the AlN (101̄0)–ZrMo₂ interface was studied in ML-r²SCAN with HSE06 band edges (remark: this method failed a lab check), where its n-SBH equals 2.57 eV.